Estimates from a network trained on simulations for materials that may not exist (not first-principles results)

According to ML-r2SCAN meta-GGA, trigonal K4BN2Cl [#150] has an effective hole mass of 8.1 m0.